Estimated by a model fitted to DFT

formula & symmetry & system & method & result \\
\hline
4H-SiC & P63mc & B on C's site next to Sb on Si's site & estimated DFT-HSE06 & association energy (> 0 is attractive) for n-type limit, E$_F$ = E$_c$ 1.02 eV \\
monoclinic hafnium(IV) oxide & P2$_1$/c & Cu-H pair (Cu$_\text{i}$–H$_\text{i}$) & ML-estimated DFT-HSE06 & association energy (> 0 is attractive) for neutral defects 3.17 eV \\
α-quartz silicon(IV) oxide & P3$_2$21 & N-O pair (N$_\text{O}$–O$_\text{Si}$) & surrogate DFT-HSE06 & association energy (> 0 is attractive) for neutral defects 2.98 eV \\